Predictions of a model fitted to DFT for real and hypothetical materials:

* calcium hafnate (CaHfO₃) (R3̄, no. 148), (0001) surface: ML-r²SCAN ΔE_ads(H₂O) at the r²SCAN level -0.80 eV
* Ni₅Ga₂N₃ (R3̄m, no. 166), (011̄2) surface: ML-RPBE energy of hydrogen adsorption with the revised Perdew–Burke–Ernzerhof (RPBE) functional -0.24 eV
* Hf₄SiP₂ (Cmcm, no. 63), (1 3 0) surface: ML-RPBE energy of oxygen adsorption with the revised Perdew–Burke–Ernzerhof (RPBE) functional -2.75 eV
* PdCu₂Zn (P4/mmm, no. 123), (1 1 1) surface: an ML model of the study of adsorption in HSE06+D4 (starting from r²SCAN's structures) HSE06-D4 E_ad of O 0.99 eV
* indium zinc sulfide (ZnIn₂S₄) (R3m, no. 160), (0001) surface: ML-r²SCAN E_ad of Cl using r²SCAN 0.54 eV
* zinc-blende cadmium(II) oxide, (1 0 0) surface: an ML model of the study of adsorption in HSE06 (starting from r²SCAN's structures) HSE06 adsorption energy of S 0.50 eV
* MgIr5 (P6/mmm), (10-10) surface: ML-RPBE energy of hydrogen adsorption with the revised Perdew–Burke–Ernzerhof (RPBE) functional -0.54 eV
* ZrZnGa₂ (P4/mmm, no. 123), (1 1 1) surface: ML-RPBE energy of hydrogen adsorption with the revised Perdew–Burke–Ernzerhof (RPBE) functional -0.19 eV